Estimates for ideal, clean interfaces

Within surrogate r2SCAN+rVV10, Pnma NiGe(101) on F-43m AlP(111)A (remark: this method failed a lab check: work of separation) is found to have a work of separation of 1.74 J/m². the interface between V (110) and C-terminated WC (0001) was studied in surrogate r2SCAN+rVV10 (remark: this method has passed no lab check, and failed one on pairs that react), where its work of separation equals 9.37 J/m². Within surrogate r2SCAN+rVV10, Im-3m V(100) on Fm-3m PaN(100) is found to have a work of separation of 3.39 J/m². R-3m B13C2(01-15) on Cmce CoGe2(110) was studied in surrogate r2SCAN+rVV10, where its work of separation equals 3.11 J/m². a LiNbO$_{2}$ (0001) [P6$_{3}$/mmc]/SnNb$_{2}$O$_{6}$ (100) [C2/c] stack was studied in surrogate r2SCAN+rVV10, where its work of separation equals 1.23 J/m². a Ti (10$\bar{1}$1) [P6$_{3}$/mmc]/MnSb (10$\bar{1}$1) [P6$_{3}$/mmc] stack was studied in surrogate r2SCAN+rVV10, where its work of separation equals 3.54 J/m². an YSi$_{2}$ (103) [I4$_{1}$/amd]/YCuS$_{2}$ (100) [Pnma] stack was studied in surrogate r2SCAN+rVV10 (remark: this method failed a lab check: work of separation), where its work of separation equals 0.86 J/m². Within surrogate r2SCAN+rVV10, a Ti$_{3}$O (10$\bar{1}$0) [P$\bar{3}$1c]/Sr$_{2}$Si (100) [Pnma] stack (remark: this method failed a lab check: work of separation) is found to have a work of separation of 1.59 J/m².